Learned estimates of DFT results for known or invented materials (not first-principles results)

interface between Bi(0001) and tetragonal zirconia-structured ZrO2(101) / ML-r²SCAN+rVV10 with HSE06 band edges / electron injection barrier 1.68 eV
interface between Pd(111) and BaWO4(001) / ML-r²SCAN+rVV10 with HSE06 band edges / electron injection barrier 2.66 eV
interface between Ag(111) and KBr(001) / ML-r²SCAN+rVV10 with HSE06 band edges / electron injection barrier 2.42 eV
interface between Cr(110) and Mg-terminated KMgF3(001) / ML-r²SCAN+rVV10 with HSE06 band edges / electron injection barrier 3.87 eV
Ir(111) on LiCl(001) (rock salt structure) / ML-r²SCAN+rVV10 with HSE06 band edges / electron injection barrier 4.62 eV
Ir(111) on LiYF4(101) (scheelite structure) / ML-r²SCAN+rVV10 with HSE06 band edges / electron injection barrier 5.00 eV
interface between K(110) and LaScO3(001) / ML-r²SCAN+rVV10 with HSE06 band edges / electron injection barrier 1.51 eV
interface between Al(001) and CaO(110) / ML-r²SCAN+rVV10 with HSE06 band edges / electron injection barrier 1.25 eV
interface between Ir(111) and Sr2TiO4(001) / ML-r²SCAN+rVV10 with HSE06 band edges / electron injection barrier 1.28 eV
Sb(0001) on Sr-ended SrSnO3(010) (orthorhombic perovskite structure) / ML-r²SCAN+rVV10 with HSE06 band edges / electron injection barrier 1.47 eV
interface between Pt(111) and ScN(001) / ML-r²SCAN+rVV10 with HSE06 band edges / electron injection barrier 0.15 eV
interface between W(110) and CaWO4(112) / ML-r²SCAN+rVV10 with HSE06 band edges / electron injection barrier 1.26 eV
interface between Pd(001) and LiGaO2(010) / ML-r²SCAN+rVV10 with HSE06 band edges / electron injection barrier 2.13 eV
Ce(001) on Si-ended La2SiO5(010) (X1 oxyorthosilicate structure) / ML-r²SCAN+rVV10 with HSE06 band edges / electron injection barrier 1.25 eV
interface between Ga(010) and Ca-terminated CaZrO3(010) / ML-r²SCAN+rVV10 with HSE06 band edges / electron injection barrier 1.63 eV
interface between Cu3Au(111) and NaCl(001) / ML-r²SCAN+rVV10 with HSE06 band edges / electron injection barrier 3.18 eV
interface between Pt(001) and LaAlO3(10−14) / ML-r²SCAN+rVV10 with HSE06 band edges / electron injection barrier 2.37 eV
interface between Ni(111) and KMgF3(110) / ML-r²SCAN+rVV10 with HSE06 band edges / electron injection barrier 3.48 eV
Cu(001) on ZrO2(001) (baddeleyite structure) / ML-r²SCAN+rVV10 with HSE06 band edges / electron injection barrier 1.20 eV
TiAl(101) on ZnWO4(010) (wolframite structure) / ML-r²SCAN+rVV10 with HSE06 band edges / electron injection barrier 0.35 eV
interface between RuAl(110) and MgTiO3(0001) / ML-r²SCAN+rVV10 with HSE06 band edges / electron injection barrier 1.52 eV
interface between TiN(001) and tetragonal zirconia-structured HfO2(001) / ML-r²SCAN+rVV10 with HSE06 band edges / electron injection barrier 1.25 eV
interface between Ce(111) and Hf-terminated SrHfO3(101) / ML-r²SCAN+rVV10 with HSE06 band edges / electron injection barrier 1.37 eV
interface between Pd(001) and SrO(001) / ML-r²SCAN+rVV10 with HSE06 band edges / electron injection barrier 2.67 eV